Estimated by a model fitted to DFT

Compound  Method  Remark  W_sep [J/m2]
film of YNi2(110) on W2C(010)  estimated r2SCAN+rVV10  -  4.6
film of cubic CdS(110) on Ca3SnO(110)  estimated r2SCAN+rVV10  -  1.3
P42/mnm TaO2(100) on Fd-3m YNi2(111)  estimated r2SCAN+rVV10  -  2.1
P42/mmc PtS(112) on P42/mnm SnO2(100)  estimated r2SCAN+rVV10  -  0.9
film of Ac(100) on GaP(110)  estimated r2SCAN+rVV10  this method failed a lab check: work of separation  1.8
film of ScGe2(010) on ZnTe(100)  estimated r2SCAN+rVV10  this method failed a lab check: work of separation  1.2
film of RuAl(100) on LaRh(111)  estimated r2SCAN+rVV10  -  3.8
film of Y2C(0001) on SrV2O6(100)  estimated r2SCAN+rVV10  this method failed a lab check: work of separation  2.2
film of hexagonal BN(0001) on Ag2MoO4(111)  estimated r2SCAN+rVV10  -  0.4
film of LaB6(111) on Li2Te(111)  estimated r2SCAN+rVV10  this method failed a lab check: work of separation  0.5
film of YB2(10-11) on GaPO4(0001)  estimated r2SCAN+rVV10  this method failed a lab check: work of separation  2.7
Fm-3m Ag(111) on F-43m InAs(100)  estimated r2SCAN+rVV10  this method failed a lab check: work of separation  1.1